Formula; Space group; Case; Method; Mean of the two principal surface stresses (tension positive) [N/m]
LaRuAs(110) slab; F-43m, cubic; -; ML-r2SCAN meta-GGA; 1.4
Eu5Rh2Se12; C2/m; (42-3) surface; ML-r2SCAN meta-GGA; 0.6